Mg2Br3F13 [P-1], (-212) surface | ML-DFT (r2SCAN) | surface energy γ 0.21 J m⁻²
MnRh8Pt2 [C2/m] | ML-DFT (r2SCAN) | modulus of rigidity 130 GPa
Hg0.3125Zn0.1875Mg0.5S0.4375Se0.3125Te0.25/CdS0.9375Te0.0625 on In0.875Ga0.125As(001) | ML-HSE06 + SOC (remark: this method failed a lab check) | conduction-band offset (second layer minus the first layer) -0.20 eV
LaRh3C(100) surface [Pm-3m] | ML-DFT (PBEsol) | WF 3.65 eV
Ti(0001) (P6_3/mmc)/Ag2SeO4(011) (Fddd) | ML-r2SCAN+rVV10 (remark: this method failed a lab check) | work of interfacial separation 6.18 J m⁻²
silicon aluminum yttrium oxynitride glass (Al/(Si+Al+Y) = 0.3, Y/(Si+Al+Y) = 0.08, N/(N+O) = 0.4) | ML-DFT (r2SCAN) (remark: a learned potential made the glass) | energy of formation -2.23 eV atom⁻¹
Cu2ZnGeTeSe3 [P1] | ML-HSE06+D3 | formation energy -0.38 eV atom⁻¹
YTm6In9Ni6Ag6 [R3] | ML-hybrid DFT (HSE06) (remark: 4f levels left out) | estimated band gap 0.00 eV
Sb3Ru/amorphous Al2O3 | ML-DFT (r2SCAN) (remark: a learned potential made the glass; this method failed a lab check) | effective workfunction Φ_eff 4.73 eV
Ca5PdAg4(221) surface [P4/mmm] | ML-RPBE | CO adsorption energy using the revised PBE functional of Hammer, Hansen and Nørskov -0.73 eV
Ti2Ta2NbC5 [R3m], (11-20) surface | ML-DFT (r2SCAN) | surface energy γ 2.82 J m⁻²
Y4IrSe2 [Cmcm] | ML-r2SCAN+rVV10 | estimated band gap 0.00 eV